A fitted model's guesses for known or invented materials (not simulated directly).

ML-r2SCAN+rVV10 with HSE06 band edges gives monolayer ZrS2 on TaN(100) (remark: this method failed a lab check) an electron injection barrier of 0.36 eV.

ML-r2SCAN+rVV10 with HSE06 band edges gives a Zr(0001) contact to antimonene monolayer (remark: this method failed a lab check) an electron injection barrier of 0.86 eV.

ML-r2SCAN+rVV10 with HSE06 band edges gives a Zn(0001) contact to TiS3 monolayer (remark: this method failed a lab check) an electron injection barrier of 0.22 eV.

ML-r2SCAN+rVV10 with HSE06 band edges gives monolayer HfS2 on Ta2Se (remark: this method failed a lab check) an electron injection barrier of 0.23 eV.